| Compound | Functional | Remark | Result |
|---|---|---|---|
| LaAl0.75Sc0.25O3/BaHf0.75Ti0.25O3 heterojunction, strained to KTaO3 (001) | an ML model of a dielectric-dependent hybrid + spin-orbit coupling | this method failed a lab check | conduction band offset Ec(BaHf0.75Ti0.25O3) − Ec(LaAl0.75Sc0.25O3) -1.65 eV |
| Ba0.5Sr0.5HfO3/Sr0.5Pb0.5HfO3 heterojunction, strained to AgSbO3 (001) | an ML model of a dielectric-dependent hybrid + spin-orbit coupling | this method failed a lab check | conduction band offset Ec(Sr0.5Pb0.5HfO3) − Ec(Ba0.5Sr0.5HfO3) -0.68 eV |